Output of a DFT surrogate

When SrRhPtAu in Amm2 is calculated with ML-r²SCAN, the ΔH_f is -0.48 eV/atom. We ran ML-r2SCAN+rVV10 on GeBi3OSe2Te2F in C2/m and found that its ΔH_f is -0.78 eV/atom. We ran ML-r2SCAN+U+rVV10 on Ag2Cu2F7 in C2/m and found that its ΔH_f is -1.49 eV/atom. When ScMoFeRu3Ge2 in Cmme is calculated with ML-GGA-PBEsol, the ΔH_f is -0.35 eV/atom. When Y4AgBiS8 in R3m is calculated with ML-r2SCAN+rVV10, the ΔH_f is -1.79 eV/atom. We ran ML-r²SCAN on Ti4TaC5 in I4/mmm and found that its ΔH_f is -0.97 eV/atom. When CaGdYScH8 in P-3m1 is calculated with ML-r²SCAN, the ΔH_f is -0.67 eV/atom. We ran ML-r2SCAN+rVV10 on RbSnAuS3 in Pbca and found that its ΔH_f is -0.72 eV/atom. When SmYSnAu2 in P1 is calculated with ML-r²SCAN, the ΔH_f is -0.92 eV/atom. We ran ML-r2SCAN+U on PbTeF6 in P-1 and found that its ΔH_f is -2.33 eV/atom. When TlAs4O6Br in P6/mmm is calculated with ML-r2SCAN+rVV10, the ΔH_f is -1.26 eV/atom. When Ga5B in Cm is calculated with ML-r²SCAN, the ΔH_f is 0.09 eV/atom. When Sc5Ca2 in C2/c is calculated with ML-r²SCAN, the ΔH_f is 0.11 eV/atom. When Mg14AlGe in Amm2 is calculated with ML-r²SCAN, the ΔH_f is 0.01 eV/atom. When Zn3GaSb3 in P2/m is calculated with ML-r2SCAN+rVV10, the ΔH_f is 0.01 eV/atom. We ran ML-r²SCAN on CaGaN in P4/nmm and found that its ΔH_f is -0.84 eV/atom. We ran ML-r2SCAN0 on Zr2SiO6 in P21/c and found that its ΔH_f is -3.53 eV/atom. We ran ML-r²SCAN on LaTaCa3 in Imma and found that its ΔH_f is 0.18 eV/atom. When Mg10Ta3Ni5Au8 in I4/mmm is calculated with ML-r²SCAN, the ΔH_f is -0.37 eV/atom. When Mn4CoMo2PdRu4 in P4/mmm is calculated with ML-r²SCAN, the ΔH_f is -0.07 eV/atom. We ran ML-r2SCAN+rVV10 on Cs4Na3CaSbTe3 in P4/nmm and found that its ΔH_f is -1.20 eV/atom. We ran ML-r²SCAN on ordered Ba0.5Ca0.5MgO2 in P4/mmm and found that its ΔH_f is -2.81 eV/atom. When CsLiPbCl6 in P312 is calculated with ML-r2SCAN+rVV10, the ΔH_f is -1.52 eV/atom. We ran ML-r²SCAN on Sc8CoGa2 in C2/m and found that its ΔH_f is -0.30 eV/atom.